| Formula | Symmetry | System | Functional | Surface energy per unit area [J/m^2] |
|---|---|---|---|---|
| AcCu2 | P6/mmm | (11-21) surface | ML-r²SCAN | 1.00 |
| Mo3GaAl2Ta3N12(011) surface | P-1 | - | ML-r²SCAN | 1.98 |
| C13H15ClN2O6(101) surface | P21 | - | ML-r2SCAN+rVV10 | 0.15 |
| AuV2(0001) surface | P-3m1 | - | ML-r²SCAN | 1.33 |